Values estimated by a neural network for known or invented materials:

ML-r2SCAN with HSE06 band edges run on BiCuPdS3 (space group P212121), Br on S's site (remark: further charges may be stable) finished: transition level above valence band (+1/0) = 1.11 eV
ML-DFT (r2SCAN) run on rhombohedral CaNiSnN2 (space group R3m, #160) finished: shear modulus = 46.9 GPa